Estimated by a model fitted to DFT

Within ML-hybrid DFT (HSE06), the I–Ni complex (I$_\text{O}$–Ni$_\text{i}$) in orthorhombic hafnium dioxide (Pca2$_{1}$) (remark: shallow levels aren't counted) is found to have a transition level above valence band (+4/+3) of 0.91 eV.